Estimated by a model fitted to DFT

According to ML-predicted r2SCAN+rVV10, the cubic TbZn(110)/hexagonal Tb(10-10) interface has a work of separation of 1.78 J m⁻².

At the ML-predicted r2SCAN+rVV10 level, the orthorhombic Al4CO4(010)/rhombohedral CuCrO2(1-102) interface shows a work of separation of 1.25 J m⁻².

According to ML-predicted r2SCAN+rVV10, Pt(111) on HfSi2(101) (C49 structure) (remark: this method has passed no lab check, and failed one on pairs that react) has a work of separation of 4.28 J m⁻².

At the ML-predicted r2SCAN+rVV10 level, the orthorhombic NaMgF3(101)/orthorhombic Bi2GeO5(100) interface shows a work of separation of 1.11 J m⁻².

At the ML-predicted r2SCAN+rVV10 level, P4/nmm InBi(102) on Pm-3m VIr3(111) shows a work of separation of 2.15 J m⁻².

At the ML-predicted r2SCAN+rVV10 level, the orthorhombic BiInO3(010)/rhombohedral B6As(10-11) interface shows a work of separation of 2.78 J m⁻².

At the ML-predicted r2SCAN+rVV10 level, the orthorhombic Cr3C(001)/tetragonal Ba2SnO4(001) interface (remark: this method failed a lab check: work of separation) shows a work of separation of 1.62 J m⁻².

According to ML-predicted r2SCAN+rVV10, P21/m TaSe3(001) on Pm-3m ScPt(110) has a work of separation of 1.6 J m⁻².

According to ML-predicted r2SCAN+rVV10, P63/mcm Zr5Al3C(0001) on R-3m RbLuSe2(0001) (remark: this method failed a lab check: work of separation) has a work of separation of 0.64 J m⁻².

At the ML-predicted r2SCAN+rVV10 level, the trigonal GeO2(10-11)/cubic RbCl(100) interface shows a work of separation of 0.58 J m⁻².

At the ML-predicted r2SCAN+rVV10 level, the tetragonal TaO2(100)/rhombohedral CuGaO2(11-20) interface (remark: this method failed a lab check: work of separation) shows a work of separation of 1.77 J m⁻².

At the ML-predicted r2SCAN+rVV10 level, Nb(110) deposited on orthorhombic perovskite-structured LaInO3(100) (remark: this method failed a lab check: a work of adhesion's change between two substrates) shows a work of separation of 3 J m⁻².

At the ML-predicted r2SCAN+rVV10 level, the orthorhombic Nb3B4(001)/orthorhombic YCuS2(100) interface (remark: this method failed a lab check: work of separation) shows a work of separation of 1.65 J m⁻².

At the ML-predicted r2SCAN+rVV10 level, the cubic Ge(110)/orthorhombic Ba3P4(100) interface shows a work of separation of 1.25 J m⁻².

At the ML-predicted r2SCAN+rVV10 level, the cubic Co2MnGe(110)/cubic VH2(110) interface shows a work of separation of 3.59 J m⁻².

At the ML-predicted r2SCAN+rVV10 level, Pm-3m MgAg(110) on Pmc21 AlGaN2(010) [wurtzite (10-10)] (remark: this method failed a lab check: work of separation) shows a work of separation of 1.66 J m⁻².

According to ML-predicted r2SCAN+rVV10, the cubic TbHg(110)/cubic LiAlGe(110) interface (remark: this method failed a lab check: work of separation) has a work of separation of 1.6 J m⁻².

According to ML-predicted r2SCAN+rVV10, Fd-3m ZnGa2O4(100) on Fm-3m Ar(100) has a work of separation of 0.16 J m⁻².

At the ML-predicted r2SCAN+rVV10 level, the orthorhombic V3B4(112)/hexagonal TaSi2(0001) interface shows a work of separation of 4.13 J m⁻².

According to ML-predicted r2SCAN+rVV10, the W(110) [Im-3m]/monoclinic TiS3(10-1) interface (remark: this method failed a lab check: work of separation) has a work of separation of 3.21 J m⁻².

According to ML-predicted r2SCAN+rVV10, the tetragonal MgF2(101)/orthorhombic YFeO3(110) interface has a work of separation of 1.58 J m⁻².

According to ML-predicted r2SCAN+rVV10, P-6m2 LiPd(10-10) on Pm-3m ScAl3(100) has a work of separation of 3.55 J m⁻².

At the ML-predicted r2SCAN+rVV10 level, the cubic Pt(110)/tetragonal Zr2Si(101) interface shows a work of separation of 5.74 J m⁻².

According to ML-predicted r2SCAN+rVV10, Fm-3m LaMg3(111) on I-42d AgGaSe2(101) (remark: this method failed a lab check: work of separation) has a work of separation of 2.31 J m⁻².